# Output of a DFT surrogate for known or invented materials (not calculations)

Formula & Symmetry & Case & Functional & Remark & Result \\
\hline
amorphous Co–Al–B alloy (51 at.% Co, 25 at.% Al and 24 at.% B) & - & - & ML-r2SCAN & a learned potential made the glass & formation energy -0.16 eV/atom \\
AlInSr2Se5 & #36 & - & ML-r²SCAN+rVV10 & - & electron effective mass 0.37 electron masses \\
Mn4V5Ti & #123 & - & ML-r2SCAN & - & plasma frequency 3.64 eV \\
CoCrSi2(0001) surface & #164 & - & ML-PBEsol & - & surface energy 2.37 J/m² \\
Ru3Ag3In2Mg9Y34 & #12 & - & ML-r2SCAN & - & predicted band gap 0.00 eV \\
BaSi in contact with O-terminated diamond(001) & - & - & ML-r2SCAN & - & interface energy -3.95 J/m² \\
Mg5ZnSb4 & I212121 & temperature: 300 & ML-r2SCAN & - & mean lattice thermal conductivity with one isotope of each element at 300 K by the Boltzmann equation in r2SCAN 1.68 W/(m K) \\
Pm-3m TmTl(100) on R-3m NaInS2(10-14) & - & - & ML-r²SCAN+rVV10 with HSE06 band edges & this method failed a lab check; 4f levels left out & electron barrier 0.06 eV \\